Estimated by a model fitted to DFT

{"formula": "P6/mmm YCu5(10-10) on Im-3m W(100)", "xc": "surrogate r2SCAN+rVV10", "work of separation [J/m²]": 4.27}
{"formula": "Pnma MoO3(100) on I41/amd TiO2(112)", "xc": "surrogate r2SCAN+rVV10", "work of separation [J/m²]": 0.56}
{"formula": "tetragonal WSi2(110)/rhombohedral RbYS2(0001)", "xc": "surrogate r2SCAN+rVV10", "remark": "this method failed a lab check: work of separation", "work of separation [J/m²]": 0.34}
{"formula": "F-43m AlSb(100) on P21/m ZrS3(001)", "xc": "surrogate r2SCAN+rVV10", "work of separation [J/m²]": 0.33}
{"formula": "hexagonal Hf(0001)/orthorhombic Gd3GaO6(110)", "xc": "surrogate r2SCAN+rVV10", "remark": "this method failed a lab check: work of separation", "work of separation [J/m²]": 2.3}
{"formula": "cubic NaCl(100)/tetragonal RbN3(001)", "xc": "surrogate r2SCAN+rVV10", "work of separation [J/m²]": 0.28}
{"formula": "tetragonal In(110)/tetragonal LaCuOSe(100)", "xc": "surrogate r2SCAN+rVV10", "remark": "this method failed a lab check: work of separation", "work of separation [J/m²]": 0.68}
{"formula": "TiSi2(001) (Fddd)/cubic InAs(111)A", "xc": "surrogate r2SCAN+rVV10", "remark": "this method failed a lab check: work of separation", "work of separation [J/m²]": 1.61}
{"formula": "cubic RuAl(100)/tetragonal SnO2(101)", "xc": "surrogate r2SCAN+rVV10", "remark": "this method failed a lab check: work of separation", "work of separation [J/m²]": 3.22}
{"formula": "orthorhombic W2C(101)/tetragonal YPO4(100)", "xc": "surrogate r2SCAN+rVV10", "remark": "this method failed a lab check: work of separation", "work of separation [J/m²]": 1.53}
{"formula": "rhombohedral CaCN2(01-12)/tetragonal ZnSnP2(100)", "xc": "surrogate r2SCAN+rVV10", "work of separation [J/m²]": 0.28}
{"formula": "hexagonal Os(0001)/cubic YAg(100)", "xc": "surrogate r2SCAN+rVV10", "work of separation [J/m²]": 3.93}
{"formula": "I4/mmm Ca4As2O(001) on Fm-3m MnS(100)", "xc": "surrogate r2SCAN+rVV10", "work of separation [J/m²]": 0.73}
{"formula": "tetragonal FePt(001)/cubic YAg(100)", "xc": "surrogate r2SCAN+rVV10", "work of separation [J/m²]": 3.73}
{"formula": "cubic PaN(111)/hexagonal Ti(10-11)", "xc": "surrogate r2SCAN+rVV10", "work of separation [J/m²]": 3.46}
{"formula": "P63/mmc Nb2GaC(0001) on P63mc ZnO(0001)B", "xc": "surrogate r2SCAN+rVV10", "remark": "this method failed a lab check: work of separation", "work of separation [J/m²]": 3.92}